Estimated by a model fitted to DFT

1. I4/mmm In(001) on Fd-3m LaNi2(100): ML-predicted r2SCAN+rVV10 work of interfacial separation 2.34 J/m²
2. P-1 CaGe2O5 (100) with a Pnma NdBO3 (101) overlayer: ML-predicted r2SCAN+rVV10 work of interfacial separation 1.12 J/m²